a-Al2O3–crystalline Mo3NbC4 interface, with 4.5 interfacial O atoms per nm² | ML-r2SCAN meta-GGA (remark: a learned potential made the glass) | work of separation with slabs frozen at the interface geometry: 2.14 J/m²
Ba2Y4Mn7S15 (Pma2, no. 28) | ML-r2SCANh | E_f: -1.83 eV atom⁻¹
LaGa3O6 (P63/mmc, no. 194) | ML-r2SCAN meta-GGA | effective hole mass: 2.37 mₑ
La2Zn4InAl3 (P-4m2, no. 115) | ML-r2SCAN meta-GGA | plasma energy: 4.39 eV
Sc2Sn2O7 (C2/c, no. 15), (11-2) slab | ML-r2SCAN meta-GGA | E_vac − E_VBM: 7.00 eV
NpAs (Fm-3m), (110) surface | ML-r2SCAN meta-GGA | surface energy: 1.26 J/m²
C4HCl2NO2 (P21/c, no. 14) | ML-r2SCAN+rVV10 | effective hole mass: 5.2 mₑ
Fe8CoPd7F46 (P-1, no. 2) | ML-r2SCAN+U | average electron effective mass: 4.2 mₑ
Li2MgZnAs2 (P-4m2, no. 115), (001) slab, from the bulk band edges | ML-r2SCAN+rVV10 | E_vac − E_VBM: 3.75 eV
Zr10Mn9In6Ge3 (Pm-3m) | ML-r2SCAN meta-GGA | bulk modulus K: 91 GPa
a-ZrO2/SiGe3 interface | ML-r2SCAN with hybrid band edges (remark: a learned potential made the glass; this method failed a lab check) | ΔE_c (barrier for electrons): 1.76 eV
KBaBP2O8 (Cc, no. 9) | ML-HSE06 hybrid DFT | electronic dielectric constant: 2.47
interface of InAlAs (In fraction 0.75) with Al0.625Ga0.375As0.375Sb0.625 (substrate: In0.375Al0.625As(110)) | ML-HSE06 + spin-orbit coupling (remark: this method failed a lab check) | electron barrier from In0.75Al0.25As into Al0.625Ga0.375As0.375Sb0.625: 0.59 eV
Mg14MnGa (Amm2, no. 38) | ML-PBEsol + spin-orbit coupling | ρ(300 K): 17.3 micro-ohm cm
Si0.93Zr0.07O1.33N0.44 glass | ML-r2SCAN+rVV10 (remark: a learned potential made the glass) | ΔE_form: -2.44 eV atom⁻¹
Ru(SCN)2 (C2/m, no. 12) | ML-HSE06 hybrid DFT | estimated E_g: 2.52 eV
interface of La0.5Bi0.5Al0.25Sc0.75O3 with KNbO3 (substrate: GdScO3(001)) | an ML model of a dielectric-dependent hybrid + spin-orbit coupling (remark: this method failed a lab check) | electron barrier from La0.5Bi0.5Al0.25Sc0.75O3 into KNbO3: -1.68 eV
Ba2Bi4SbPd4RhAu4 (Cm, no. 8) | ML-r2SCAN meta-GGA | plasma energy: 3.41 eV
a-HfSiO4–crystalline TaN interface | ML-r2SCAN meta-GGA (remark: a learned potential made the glass) | work of separation with slabs frozen at the interface geometry: 0.75 J/m²
Mg3Ta6Si4O26 (P1), (-212) surface | ML-r2SCAN meta-GGA | surface energy: 1.21 J/m²
MnNi5S (P4/mmm), (115) surface | ML-r2SCAN+D4 | surface energy: 1.69 J/m²
La3Cu2Ga4 (Cm, no. 8) | ML-r2SCAN meta-GGA | G-modulus: 32.5 GPa
CsBaBi (Pnma, no. 62), (100) slab | ML-r2SCAN meta-GGA | E_vac − E_VBM: 2.13 eV
SrBa6La (C2/m, no. 12) | ML-r2SCAN meta-GGA | estimated E_g: 0.00 eV
a-Ga0.6Si0.4O1.7/4H-SiC interface | ML-r2SCAN with hybrid band edges (remark: a learned potential made the glass; this method failed a lab check) | ΔE_c (barrier for electrons): 0.16 eV
Si0.9375Ge0.0625/Si on Si0.5Ge0.5(001) | ML-HSE06 + spin-orbit coupling (remark: this method failed a lab check) | electron barrier from Si0.9375Ge0.0625 into Si: -0.05 eV
Ba5Pb2SnBr16 (Cm, no. 8) | ML-HSEsol | electronic dielectric constant: 3.85
Y3Al2C (P4132, no. 213), (110) slab | ML-RPBE | RPBE ΔE_ads(*H): -0.97 eV
ZrSbI (R32, no. 155) | ML-r2SCAN+rVV10 | G-modulus: 16.7 GPa
PbAu2Cl8 (P63mc, no. 186) | ML-r2SCAN+rVV10 | estimated E_g: 1.51 eV
Ag(001) on CaTiO3(001) (orthorhombic perovskite structure) | ML-r2SCAN+rVV10 (remark: this method failed a lab check) | W_sep: 0.75 J/m²
BaCa2As2 (P-3m1, no. 164), As self-interstitial | ML-r2SCAN+rVV10 with HSE06 band edges (remark: further charges may be stable) | E(0/-) - E_VBM: 1.20 eV